Neither calculated nor measured, every value below is a machine-learned model's estimate of what the named method would find. Some random noise has been added.

In ML-estimated HSE06 hybrid DFT, the binding energy (positive if they attract) (between neutral defects) associated with Ta on the Ge site paired with a Mo interstitial in quartz-type germanium(IV) oxide is -0.34 eV.
With ML-estimated HSE06 hybrid DFT, the Eb for neutral defects (energy cost of separating the pair) for the Ni-vacancy pair (Niᵢ–Va_Hf) in hafnon (HfO₄Si) is about 10.7 eV.
ML-estimated r2SCAN meta-GGA puts the segregation energy for P substituting for Ge sitting between the RhSi film and the Ge(001) surface (remark: an idealized interface) at -1.5 eV.
The table lists the ML-estimated r2SCAN meta-GGA segregation energy (negative when the best interface site is more stable than a site inside the semiconductor) for a single Mo interstitial at the boundary between Si(110) and a film of LaGe (relaxed from COD 7222537) (remark: an idealized interface) as -2.7 eV.
In ML-estimated HSE06 hybrid DFT, the pairing energy for neutral defects (positive = bound) associated with a pair made of an In vacancy and the Co interstitial in zinc-blende indium(III) phosphide (No. 216) is 3.84 eV.
The ML-estimated r2SCAN meta-GGA best-site segregation energy for one F atom in an interstitial position sitting between the VN (rock salt) film and the Si(110) surface (remark: an idealized interface) is -0.9 eV.
With exchange and correlation described by ML-estimated r2SCAN meta-GGA, the relaxed work of adhesion for a film of TiAl(101) on baddeleyite-type HfO2(111) with B at a coverage of 1/4 ML at the interface (remark: not checked against measurements) is 1.01 J m-2.
Note on Ru(0001) deposited over Cl at a coverage of 0.42 ML on C-ended W2C(110) (remark: not checked against measurements): relaxed work of adhesion with ML-estimated r2SCAN meta-GGA is 0.7 J m-2.
The ML-estimated HSE06 hybrid DFT functional places the pairing energy (positive if bound) for neutral pair from neutral constituents for the Br_O–Sb_O center in α-quartz germanium dioxide at 2.28 eV.
ML-estimated r2SCAN meta-GGA | Rh(111) deposited over a sheet density of 3.0e14 Cl atoms per cm² on rutile-type TiO2(101) (remark: not checked against measurements) | relaxed work of adhesion | about 0.1 J m-2
Next is the Sb_Si substitutional defect where Sn meets Si(001) (remark: an idealized interface), where ML-estimated r2SCAN meta-GGA puts the segregation energy (final minus initial energy as the dopant leaves the semiconductor interior for the best interface site) at -0.83 eV.
ML-estimated r2SCAN meta-GGA | Pt(001) deposited over O at 9.6 atoms per nm² on RuO2(101) (remark: not checked against measurements) | interfacial work of separation | about 1.5 J m-2
If you need the binding energy of the complex (neutral pair from neutral constituents, positive if bound) for P on Ge's site next to interstitial B in alpha-quartz GeO2 (P3121), ML-estimated HSE06 hybrid DFT gives about 2.0 eV.
